Machine-learning estimates, not calculations

bulk 2H-WS2, Ga(i) carrying total charge +1 / ML-estimated r2SCAN / migration barrier 1.23 eV
CaF2 (Fm-3m), Br in interstitial configuration [+3], fluorite-type / surrogate r2SCAN / migration enthalpy 1.77 eV
anatase TiO2, As interstitial [-1] / surrogate r2SCAN / long-range migration barrier 1.2 eV
Al, B substituting Al and migrating via a Al vacancy, fcc / estimated r2SCAN / migration enthalpy 1.22 eV
GeO2 (P3121), Co(i)(0), α-quartz / surrogate HSE06 / migration energy 0.24 eV
rhombohedral LaAlO3, interstitial Ta carrying total charge +3 / surrogate r2SCAN / diffusion barrier 1.85 eV
AlN (P63mc), Ru migration by the interstitial mechanism, wurtzite, charge +3 / estimated r2SCAN / migration barrier 2.45 eV
ZnO (P63mc), Mn migration by the interstitial mechanism, wurtzite, charge +3 / ML-predicted r2SCAN / diffusion barrier 0.86 eV
GaP (F-43m), migration of interstitial Ba, zinc-blende, charge +2 / ML-predicted r2SCAN / long-range migration barrier 1.35 eV
SrTiO3 (I4/mcm), F migration by the interstitial mechanism, tetragonal, charge +1 / estimated r2SCAN / hopping barrier for long-range diffusion 1.68 eV
Pt, Cr(Pt) diffusing via V(Pt), fcc / ML-r2SCAN / migration barrier 1.24 eV
zinc-blende ZnTe, interstitially diffusing Hf, q = 0 / estimated r2SCAN / rate-limiting migration barrier 1.41 eV
bixbyite Sc2O3, C_O-V_O pair in the +2 charge state / ML-r2SCAN / energy barrier for diffusion (excluding formation) 2.01 eV
InP, W in interstitial configuration with charge +6, zinc-blende / ML-r2SCAN / kinetic barrier to long-range diffusion 2.61 eV
ZnS (F-43m), interstitial Pt atom with charge 0, zinc-blende / ML-estimated r2SCAN / migration barrier 0.73 eV
La2O3, Ba interstitial, q = +2, hexagonal / ML-estimated r2SCAN / long-range migration barrier 1.31 eV
SiC (P63mc), Bi_C–V_C pair in charge state -1, 4H / surrogate r2SCAN / long-range migration barrier 4.74 eV
rutile SnO2, Re_Sn with a neighbouring V_Sn in charge state -1 / ML-estimated r2SCAN / rate-limiting migration barrier 3.86 eV
WSe2, Sb(i) in the 0 charge state, bulk 2H / surrogate r2SCAN / migration barrier 1.03 eV
ZnSe, W interstitial with charge +1, zinc-blende / ML-estimated r2SCAN / activation energy for migration 0.96 eV
Si3N4 (P63/m), interstitial Fe diffusion, β-phase, charge +2 / ML-estimated HSE06 / migration energy 0.33 eV